- tantalum(110) on β-gallia-structured gallium oxide (100): ML-r2SCAN+rVV10 with HSE06 band edges Schottky barrier to the conduction band 0.18 eV
- rhodium(111) on strontium hafnate (001): ML-r2SCAN+rVV10 with HSE06 band edges Schottky barrier to the conduction band 2.48 eV
- Fe(110) on LiGaO2(100) (β-NaFeO2 structure): ML-r2SCAN+rVV10 with HSE06 band edges Schottky barrier to the conduction band 1.44 eV
- iridium(001) on lanthanum oxyorthosilicate (−101): ML-r2SCAN+rVV10 with HSE06 band edges Schottky barrier to the conduction band 3.43 eV
- Rh(001) on YVO4(110) (zircon structure): ML-r2SCAN+rVV10 with HSE06 band edges Schottky barrier to the conduction band 0.69 eV
- ruthenium(0001) on magnesium fluoride (101): ML-r2SCAN+rVV10 with HSE06 band edges Schottky barrier to the conduction band 3.40 eV
- Rh(001) on La2O3(0001) (A-type sesquioxide structure): ML-r2SCAN+rVV10 with HSE06 band edges Schottky barrier to the conduction band 2.49 eV
- nickel(001) on lithium tantalate (10−10): ML-r2SCAN+rVV10 with HSE06 band edges Schottky barrier to the conduction band 1.47 eV